Surrogate-model predictions for known or invented materials (not simulated directly):

LiYTeSe in P2_1 by ML-r2SCAN+rVV10 -> phonon free energy at 298 K -31 meV/atom
La3S4 in I-43d by ML-r2SCAN meta-GGA -> reflectivity at 650 nm 17 %